## amorphous Ga57Al20Si15Zn8 oxide
ML-r2SCAN+rVV10 results
remark: a learned potential made the glass
density: 4.32 g/cm³